Surrogate-model predictions

{"compound": "4H-CSi", "system": "Ge incorporated on the C sublattice neighboring Ti incorporated on the Si sublattice (GeC–TiSi)", "method": "ML-hybrid DFT (HSE06)", "binding energy (positive if they attract) (between neutral defects) [eV]": 0.27}